Estimates for ideal, clean interfaces

Within surrogate r2SCAN+rVV10, Pt3Sn(111) on SrF2(110) (fluorite structure) (remark: this method failed a lab check: a work of adhesion's change between two substrates) is found to have a work of separation of 0.51 J/m².

Cmcm Pd3S(111) on I41md NbAs(101) was studied in surrogate r2SCAN+rVV10, where its work of separation equals 3.04 J/m².